Estimates, from a fitted model

Columns: ML-estimated formation enthalpy [eV/atom]; ML-estimated bulk modulus K [GPa]; ML-estimated characteristic Debye temperature [K]; ML-estimated heat conductivity [W/(m K)]; ML-estimated Young's modulus [GPa]
ZrBa (Pm-3m, no. 221) | 0.10, 24.2, 150, 9.3, 32.3
GeNb2O6 | -2.53, 130, 455, 2.62, 159
Dy3GaSbAs3 | -1.17, 79, 268, 2.78, 102
arsane (AsH3) | 0.13, 5.8, 185, 5.4, 10.7
ZnAg2O2 | -0.75, 102, 215, 1.72, 59
Al4GeTe4 | -0.48, 33.4, 231, 2.01, 48.9
HfBaSe3 | -1.88, 62, 213, 0.87, 72
Cu2O4Si | -1.79, 96, 479, 5.4, 143
Re2Rb2Se5 | -0.70, 19.7, 134, 0.90, 25.7
FeTlSe3 (Pnma, no. 62) | -0.33, 27.2, 158, 1.11, 33.2
Al4CaH14 | -0.15, 36.9, 636, 5.1, 70
AuO | -0.02, 82, 185, 8.0, 58
Rb2ReBr6 | -1.23, 14.8, 124, 0.65, 18.1
CrH4 | 0.10, 48.6, 564, 13.1, 93
PtMn2 | -0.39, 128, 332, 33.2, 191
In2MoN4 | -0.14, 128, 372, 10.2, 135
VI4 | -0.44, 11.6, 106, 0.68, 16.6
Sn0.47Pt0.53Cl2 | -0.87, 16.8, 143, 1.61, 21.2
Fe5AgS8 | -0.50, 78, 326, 3.07, 78
FeNa2GeS4 | -0.93, 38.5, 277, 1.64, 41.1
Ag6In2ZnSe7 | -0.36, 47.3, 168, 0.335, 39.4
Ga11Ca3 | -0.38, 58, 275, 25.1, 69
Sr3V6H2O19 | -2.54, 56, 370, 1.65, 76